Learned estimates of DFT results for real and hypothetical materials (not calculations).

Calculations on monolayer GeSe on IrTe2 with ML-r²SCAN+rVV10 yield an unrelaxed interfacial cleavage energy of 0.40 J/m^2.